Approximate values: calculated results with some random noise added.

Checked the approximate DFT (r2SCAN) 3D migration energy Em (upper bound) for Fe migration by the interstitial mechanism in YF3 (Pnma, orthorhombic, charge 0, unpaired electrons: 2) (remark: The lowest form's or the saddle's largest moves, in the smaller cell and then in HSE06, add up to over 0.8 Å, so HSE06's value is less sure) and got about 1.18 eV.
At the approximate PBE0 level, the (+1/0) defect level above the top of the valence band for N at the O position complexed with N at the O position in hafnon (hafnium orthosilicate) is 2.6 eV.
When Ti at the Hf position complexed with Zr at the Hf position in ferroelectric orthorhombic hafnium dioxide is treated with approximate hybrid DFT (HSE06), the binding energy for Ti_{Hf} (q = 0) + Zr_{Hf} (q = 0) ⇌ (Ti_{Hf}-Zr_{Hf}) (q = 0) (positive = bound) is about -0.3 eV.
With the approximate hybrid DFT (HSE06) functional, the metastable (+1/0) defect level below the bottom of the conduction band for Al at the Sc position complexed with N at the O position in C-type scandium(III) oxide works out to 4.1 eV.
Evaluating the bulk-to-interface segregation energy ΔE_seg (Al0.5Ga0.5As bulk reference) for Te in place of As at the interface of Al0.5Ga0.5As on GaAs(001) (0.78×10¹⁴ per cm²) with approximate DFT (r2SCAN) gives -0.06 eV.
